Rough figures, taken from calculations and perturbed at random

When a sulfur substitutional on oxygen adjacent to an oxygen monovacancy (S_O–V_O) in baddeleyite-type hafnium oxide is calculated with approximate hybrid DFT (HSE06) (remark: a level of S_O–v_O may be missing), the binding energy of the complex (S_O[0] + V_O[0] ⇌ (S_O-V_O)[0], isolated defects minus complex) is 0.21 eV.